The numbers that follow are not calculations or measurements: all are machine-learned estimates of what the specified method would give. Some random noise has been added.

According to ML-estimated HSE06, the binding energy (energy released when two neutral defects form a neutral pair) for quartz-type GeO2 containing an extra Zr atom between lattice sites and the Na_Ge substitutional defect as nearest neighbours equals 8.54 eV.
Using ML-estimated HSE06, we find that the pair binding energy (energy of the isolated neutral defects minus that of the neutral pair) for Si substituting for Se with a single Li adatom as its nearest neighbour in monolayer MoSe2 is 2.1 eV.
If you need the neutral-interstitial binding energy for interstitial Hf attached to the dopant-decorated vacancy NV in Ge, ML-estimated HSE06 gives 5.0 eV.
According to ML-estimated HSE06, the binding energy (separated minus paired, all defects neutral) for the H_i defect adjacent to the Ta_Ga substitutional defect in GaP equals about 1.49 eV.
Note on the 1NN complex of the S_i defect with interstitial Au in SiGe (F-43m): binding energy (separated minus paired, all defects neutral) with ML-estimated HSE06 is 1.2 eV.
The complex binding energy (sum of the two neutral formation energies minus that of the neutral pair) obtained with ML-estimated HSE06 for an extra Pd atom between lattice sites with the W-on-Ge substitution as its nearest neighbour in germanium is 1.2 eV.
When As substituting for Si at the interface of Sb on Si(110) (remark: an idealized interface) is treated with ML-estimated r2SCAN, the interfacial segregation energy is -0.5 eV.
System: NbN(110) (rock salt structure) coated with Cr(110), with Si at 0.44 monolayer coverage at the boundary (remark: this method has passed no lab check, and failed one on pairs that react); functional: ML-estimated r2SCAN+rVV10; relaxed work of adhesion: 2.90 J/m².
